Surrogate-model predictions (not simulated directly)

We ran ML-r2SCAN+rVV10 on amorphous lanthanum bismuth oxide (Bi/(La+Bi) = 0.44) (remark: a learned potential made the glass) and found that its mass density is 7.06 g/cm³.

We ran ML-r2SCAN+rVV10 on amorphous Ge-P-O-N (cation ratio Ge:P = 62:38, N/(N+O) = 0.29) (remark: a learned potential made the glass) and found that its mass density is 3.65 g/cm³.

We ran ML-r2SCAN+rVV10 on amorphous indium gallium tin oxide (In0.35Ga0.34Sn0.31O1.655) (remark: a learned potential made the glass) and found that its mass density is 6.33 g/cm³.

We ran ML-r2SCAN+rVV10 on amorphous Al68Hf26Mg6 oxide (remark: a learned potential made the glass) and found that its mass density is 5.24 g/cm³.

When amorphous Ni–W–B (67 at.% Ni, 25 at.% W and 8 at.% B) is calculated with ML-r²SCAN (remark: a learned potential made the glass), the mass density is 12.49 g/cm³.

We ran ML-r2SCAN+rVV10 on amorphous Ge13Sb15Se72 (remark: a learned potential made the glass) and found that its mass density is 4.59 g/cm³.

When amorphous Al85P15 oxide is calculated with ML-r2SCAN+rVV10 (remark: a learned potential made the glass), the mass density is 3.01 g/cm³.

When amorphous zirconium tellurium oxide (Te/(Zr+Te) = 0.46) is calculated with ML-r2SCAN+rVV10 (remark: a learned potential made the glass), the mass density is 5.31 g/cm³.

When amorphous Ga58Zn18S16Ag8 oxide is calculated with ML-r2SCAN+rVV10 (remark: a learned potential made the glass), the mass density is 4.84 g/cm³.

When amorphous Ge23Sn51Se26 is calculated with ML-r2SCAN+rVV10 (remark: a learned potential made the glass), the mass density is 5.61 g/cm³.

When amorphous Hf0.58Ta0.42Ox is calculated with ML-r2SCAN+rVV10 (remark: a learned potential made the glass), the mass density is 8.76 g/cm³.

We ran ML-r2SCAN+rVV10 on amorphous In0.48Sn0.35Al0.17Ox (remark: a learned potential made the glass) and found that its mass density is 6.29 g/cm³.

When amorphous Fe75B6Al19 is calculated with ML-r²SCAN (remark: a learned potential made the glass), the mass density is 6.62 g/cm³.

We ran ML-r2SCAN+rVV10 on amorphous Si0.58K0.21Mg0.15B0.06Ox (remark: a learned potential made the glass) and found that its mass density is 2.29 g/cm³.

When amorphous B-Al-O-N (cation ratio B:Al = 53:47, N/(N+O) = 0.64) is calculated with ML-r2SCAN+rVV10 (remark: a learned potential made the glass), the mass density is 2.66 g/cm³.

We ran ML-r2SCAN+rVV10 on amorphous Mn59Ta41 oxide (remark: a learned potential made the glass) and found that its mass density is 5.67 g/cm³.

When amorphous Fe–As–B (82 at.% Fe, 4 at.% As and 14 at.% B) is calculated with ML-r²SCAN (remark: a learned potential made the glass), the mass density is 7.44 g/cm³.

When amorphous tin zinc indium oxide (Sn0.61Zn0.27In0.12O1.67) is calculated with ML-r2SCAN+rVV10 (remark: a learned potential made the glass), the mass density is 6.46 g/cm³.

When amorphous Ta81Al12Zn7 oxide is calculated with ML-r2SCAN+rVV10 (remark: a learned potential made the glass), the mass density is 7.10 g/cm³.

We ran ML-r2SCAN+rVV10 on amorphous Si-Ge-O-N (cation ratio Si:Ge = 56:44, N/(N+O) = 0.13) (remark: a learned potential made the glass) and found that its mass density is 3.05 g/cm³.

We ran ML-r2SCAN+rVV10 on amorphous AlSiBOx (Al:Si:B = 82:9:9) (remark: a learned potential made the glass) and found that its mass density is 3.01 g/cm³.

When amorphous NbSiOx (Nb:Si = 89:11) is calculated with ML-r2SCAN+rVV10 (remark: a learned potential made the glass), the mass density is 3.90 g/cm³.

We ran ML-r2SCAN+rVV10 on amorphous Sc76H24 oxide (remark: a learned potential made the glass) and found that its mass density is 3.73 g/cm³.

When amorphous Fe88Zr12 is calculated with ML-r²SCAN (remark: a learned potential made the glass), the mass density is 7.53 g/cm³.